README: all listed values are machine-learned estimates of what the stated method would give and should not be cited as calculations or measurements. Some random noise has been added.

When the amorphous Ca0.8Ge0.2O1.2/SiGe (001) interface with one N atom in place of a host Si atom (remark: an idealized interface; a learned potential made the glass) is treated with ML-r2SCAN, the bulk-to-interface segregation energy is -1.9 eV.
The ML-r2SCAN functional places the relaxed work of separation (impurity left on the energetically preferred surface) for a film of TiN (001) on VB (111) (CrB structure) with a sheet density of 6.7e14 Mg atoms per cm² at the interface (remark: not checked against measurements) at 0.7 J/m².
For reference, the ML-HSE06 binding energy (positive if they attract) (between neutral defects) for As on Ge's site next to P on Ge's site in diamond-cubic Ge (Fd-3m) is 0.19 eV.
Our ML-HSE06 estimate of the binding energy (positive if they attract) (between neutral defects) for Ge-site Ta next to Ge-site Bi (Ta_Ge–Bi_Ge) in zinc-blende SiGe (atomically ordered alloy) is 0.4 eV.
The table lists the ML-r2SCAN segregation energy (energy change on moving the dopant from inside the semiconductor to its most stable interface site) for a single Mn interstitial at the boundary between Si (111) and a film of Al (remark: an idealized interface) as -2.3 eV.
Method: ML-r²SCAN+rVV10; property: work of adhesion (energy per area to part the interface into relaxed surfaces, leaving the impurity where the energy is lower); structure: Sb (0001) in contact with Sr-terminated SrMoO3 (001) (cubic perovskite structure) across an interface containing 9.6 Mn atoms per square nanometre (remark: this method has passed no lab check, and failed one on pairs that react); value: 0.6 J/m².
For a system consisting of In (101) deposited over Cl at 3.8 atoms per nm² on Al2O3 (0001) (corundum structure) (remark: not checked against measurements), the ML-r2SCAN relaxed work of separation (impurity left on the energetically preferred surface) is about 0.8 J/m².
